According to ML-r2SCAN+rVV10, bilayer YS$_3$ (remark: this method failed a lab check) has a work of separation of 0.328 J/m².
According to ML-r2SCAN+rVV10, bilayer GaOCl (remark: this method failed a lab check) has a work of separation of 0.213 J/m².